Estimated by a model fitted to DFT

Pnma Fe3C(010) on Fm-3m PtIn2(111) was studied in surrogate r2SCAN+rVV10, where its work of separation equals 2.62 J/m².